- BPO3 (space group R3): ML-DFT (r2SCAN) (remark: without LO-TO splitting) highest zone-center phonon frequency 1326 cm⁻¹
- zincblende SrSe: ML-r²SCAN+rVV10 (remark: without LO-TO splitting) highest zone-center phonon frequency 165 cm⁻¹
- Ba2RuWO6 (space group Fm-3m): ML-PBEsol+U (remark: without LO-TO splitting) highest zone-center phonon frequency 774 cm⁻¹
- Ca14CoMnO16 (space group P4/mmm): ML-r²SCAN+U (remark: without LO-TO splitting) highest zone-center phonon frequency 517 cm⁻¹
- FeGeSbO6 (space group P-31c): ML-r²SCAN+U (remark: without LO-TO splitting) highest zone-center phonon frequency 735 cm⁻¹
- AsTeSe2 (space group P1): ML-r²SCAN+rVV10 (remark: without LO-TO splitting) highest zone-center phonon frequency 271 cm⁻¹
- Zn3GaN3 (space group P21/c): ML-DFT (r2SCAN) (remark: without LO-TO splitting) highest zone-center phonon frequency 692 cm⁻¹
- SrAgP (space group Pnma): ML-DFT (r2SCAN) (remark: without LO-TO splitting) highest zone-center phonon frequency 247 cm⁻¹
- Mg2PtN2 (space group C2/m): ML-DFT (r2SCAN) (remark: without LO-TO splitting) highest zone-center phonon frequency 773 cm⁻¹
- ScCo2Si4 (space group Immm): ML-DFT (r2SCAN) (remark: without LO-TO splitting) highest zone-center phonon frequency 470 cm⁻¹
- CuNi2O3 (space group C2/m): ML-r²SCAN+U (remark: without LO-TO splitting) highest zone-center phonon frequency 536 cm⁻¹
- Hf2TiSnSe13 (space group Cm): ML-r²SCAN+rVV10 (remark: without LO-TO splitting) highest zone-center phonon frequency 306 cm⁻¹
- AgAl5Te8 (space group P-42m): ML-r²SCAN+rVV10 (remark: without LO-TO splitting) highest zone-center phonon frequency 371 cm⁻¹
- SrMg2Te3 (space group Immm): ML-DFT (r2SCAN) (remark: without LO-TO splitting) highest zone-center phonon frequency 231 cm⁻¹
- SrZn2Ti2O7 (space group Imm2): ML-DFT (r2SCAN) (remark: without LO-TO splitting) highest zone-center phonon frequency 759 cm⁻¹
- Cd2Ga6Ag6Te11S3 (space group P-1): ML-r²SCAN+rVV10 (remark: without LO-TO splitting) highest zone-center phonon frequency 328 cm⁻¹
- Sb3Te3Pt4Se18 (space group I4/mmm): ML-DFT (r2SCAN) (remark: without LO-TO splitting) highest zone-center phonon frequency 235 cm⁻¹
- Al2SrBr8 (space group P6/m): ML-r²SCAN+rVV10 (remark: without LO-TO splitting) highest zone-center phonon frequency 441 cm⁻¹
- YBiCd2O6 (space group R3): ML-DFT (r2SCAN) (remark: without LO-TO splitting) highest zone-center phonon frequency 602 cm⁻¹
- ErGeBO5 (space group P31): ML-DFT (r2SCAN) (remark: without LO-TO splitting) highest zone-center phonon frequency 1083 cm⁻¹
- Sr9Y6Ge10S36O2 (space group P-1): ML-DFT (r2SCAN) (remark: without LO-TO splitting) highest zone-center phonon frequency 524 cm⁻¹
- CsMgInF6 (space group Imma): ML-DFT (r2SCAN) (remark: without LO-TO splitting) highest zone-center phonon frequency 585 cm⁻¹
- BaMn2Ti2O7 (space group Imm2): ML-r²SCAN+U (remark: without LO-TO splitting) highest zone-center phonon frequency 764 cm⁻¹
- Ba3Mg9Al6N14 (space group Cm): ML-DFT (r2SCAN) (remark: without LO-TO splitting) highest zone-center phonon frequency 757 cm⁻¹
- Mg5Te3O14 (space group Cmce): ML-DFT (r2SCAN) (remark: without LO-TO splitting) highest zone-center phonon frequency 826 cm⁻¹
- Ca3BeCdAs2S2 (space group R-3m): ML-r²SCAN+rVV10 (remark: without LO-TO splitting) highest zone-center phonon frequency 513 cm⁻¹
- Bi4TeO8 (space group P1): ML-DFT (r2SCAN) (remark: without LO-TO splitting) highest zone-center phonon frequency 684 cm⁻¹
- Cu2GaInSe4 (space group I-4): ML-DFT (r2SCAN) (remark: without LO-TO splitting) highest zone-center phonon frequency 234 cm⁻¹
- NaCrP2S6 (space group P21/c): ML-DFT (r2SCAN) (remark: without LO-TO splitting) highest zone-center phonon frequency 631 cm⁻¹
- SrCoO2 (space group Fdd2): ML-r²SCAN+U (remark: without LO-TO splitting) highest zone-center phonon frequency 629 cm⁻¹
- Y2RhAlO6 (space group P21/c): ML-r²SCAN+U (remark: without LO-TO splitting) highest zone-center phonon frequency 694 cm⁻¹
- MgCu3PtF12 (space group C222): ML-DFT (r2SCAN) (remark: without LO-TO splitting) highest zone-center phonon frequency 618 cm⁻¹